Within ML-r²SCAN with hybrid band edges, a P0.7Y0.3O2.2/4H-SiC stack (remark: a learned potential made the glass; this method failed a lab check) is found to have an electron barrier of 3.70 eV. Within ML-r²SCAN with hybrid band edges, amorphous Be0.7Ta0.3O1.45 on GaN (remark: a learned potential made the glass; this method failed a lab check) is found to have an electron barrier of 1.92 eV. Within ML-r²SCAN with hybrid band edges, amorphous Nb0.6Hf0.4O2.3 on GaAs (remark: a learned potential made the glass; this method failed a lab check) is found to have an electron barrier of 0.87 eV. an Al0.6Sr0.4O1.3/4H-SiC stack was studied in ML-r²SCAN with hybrid band edges (remark: a learned potential made the glass; this method failed a lab check), where its electron barrier equals 0.70 eV. Within ML-r²SCAN with hybrid band edges, a B0.3In0.7N/monolayer MoSe2 stack (remark: a learned potential made the glass; this method failed a lab check) is found to have an electron barrier of -0.37 eV. Within ML-r²SCAN with hybrid band edges, a Pr0.5Si0.5O0.39N0.91/Si stack (remark: a learned potential made the glass; this method failed a lab check; 4f levels left out) is found to have an electron barrier of 1.31 eV. Within ML-r²SCAN with hybrid band edges, a Si0.7Al0.3O1.59N0.18/monolayer WSe2 stack (remark: a learned potential made the glass; this method failed a lab check) is found to have an electron barrier of 1.91 eV. Within ML-r²SCAN with hybrid band edges, an Al0.5Ba0.5O0.76N0.33/4H-SiC stack (remark: a learned potential made the glass; this method failed a lab check) is found to have an electron barrier of 0.05 eV. Within ML-r²SCAN with hybrid band edges, an Y0.8Zr0.2O1.6/3C-SiC stack (remark: a learned potential made the glass; this method failed a lab check) is found to have an electron barrier of 2.68 eV. amorphous Nb0.7Si0.3O2.35 on Ge was studied in ML-r²SCAN with hybrid band edges (remark: a learned potential made the glass; this method failed a lab check), where its electron barrier equals 1.29 eV. a Ti0.7Hf0.3O1.71N0.19/InSb stack was studied in ML-r²SCAN with hybrid band edges (remark: a learned potential made the glass; this method failed a lab check), where its electron barrier equals 1.81 eV. Within ML-r²SCAN with hybrid band edges, amorphous Si0.9Sc0.1O1.95 on monolayer MoS2 (remark: a learned potential made the glass; this method failed a lab check) is found to have an electron barrier of 3.13 eV. a Ga0.9Al0.1O1.09N0.27/4H-SiC stack was studied in ML-r²SCAN with hybrid band edges (remark: a learned potential made the glass; this method failed a lab check), where its electron barrier equals -1.07 eV. Within ML-r²SCAN with hybrid band edges, a Si0.2Hf0.8O2/InP stack (remark: a learned potential made the glass; this method failed a lab check) is found to have an electron barrier of 2.96 eV. amorphous B0.9Si0.1O1.13N0.28 on Ge was studied in ML-r²SCAN with hybrid band edges, after melting in r²SCAN (remark: this method failed a lab check), where its electron barrier equals 4.55 eV. a Zn0.9Al0.1O1.05/GaN stack was studied in ML-r²SCAN with hybrid band edges (remark: a learned potential made the glass; this method failed a lab check), where its electron barrier equals -0.39 eV. amorphous Y0.8B0.2O1.5 on SiGe3 was studied in ML-r²SCAN with hybrid band edges (remark: a learned potential made the glass; this method failed a lab check), where its electron barrier equals 2.55 eV. Within ML-r²SCAN with hybrid band edges, a Ta0.8Tb0.2O2.3/GaN stack (remark: a learned potential made the glass; this method failed a lab check; 4f levels left out) is found to have an electron barrier of 1.44 eV. a Sr0.9Si0.1O1.1/In2AsP stack was studied in ML-r²SCAN with hybrid band edges (remark: a learned potential made the glass; this method failed a lab check), where its electron barrier equals 2.34 eV. Within ML-r²SCAN with hybrid band edges, amorphous Tm2Zn2O5 on Si (remark: a learned potential made the glass; this method failed a lab check; 4f levels left out) is found to have an electron barrier of 0.49 eV. Within ML-r²SCAN with hybrid band edges, an Al0.8Lu0.2O1.5/4H-SiC stack (remark: a learned potential made the glass; this method failed a lab check) is found to have an electron barrier of 0.86 eV. Within ML-r²SCAN with hybrid band edges, amorphous Si0.6Pr0.4O1.8 on 4H-SiC (remark: a learned potential made the glass; this method failed a lab check; 4f levels left out) is found to have an electron barrier of 1.91 eV. amorphous La0.8B0.2O1.5 on GaN was studied in ML-r²SCAN with hybrid band edges (remark: a learned potential made the glass; this method failed a lab check), where its electron barrier equals 2.00 eV. Within ML-r²SCAN with hybrid band edges, a Sr0.6P0.4O1.6/GaN stack (remark: a learned potential made the glass; this method failed a lab check) is found to have an electron barrier of 2.76 eV. Within ML-r²SCAN with hybrid band edges, amorphous SiZrO4 on Si (remark: a learned potential made the glass; this method failed a lab check) is found to have an electron barrier of 1.76 eV. amorphous Pr0.8Hf0.2O1.6 on monolayer MoS2 was studied in ML-r²SCAN with hybrid band edges (remark: a learned potential made the glass; this method failed a lab check; 4f levels left out), where its electron barrier equals 3.55 eV. an Y0.8Ga0.2O1.5/monolayer WS2 stack was studied in ML-r²SCAN with hybrid band edges (remark: a learned potential made the glass; this method failed a lab check), where its electron barrier equals 2.75 eV. Within ML-r²SCAN with hybrid band edges, an InN0.78O0.33/monolayer WS2 stack (remark: a learned potential made the glass; this method failed a lab check) is found to have an electron barrier of -0.89 eV. amorphous Ga0.6Si0.4O1.7 on monolayer WSe2 was studied in ML-r²SCAN with hybrid band edges (remark: a learned potential made the glass; this method failed a lab check), where its electron barrier equals 0.11 eV. a Zr0.3Hf0.7O2/GaN stack was studied in ML-r²SCAN with hybrid band edges (remark: a learned potential made the glass; this method failed a lab check), where its electron barrier equals 1.67 eV. Within ML-r²SCAN with hybrid band edges, a TiN0.19O1.71/Ge stack (remark: a learned potential made the glass; this method failed a lab check) is found to have an electron barrier of 0.91 eV. a TiP0.19O1.71/4H-SiC stack was studied in ML-r²SCAN with hybrid band edges (remark: a learned potential made the glass; this method failed a lab check), where its electron barrier equals -0.22 eV.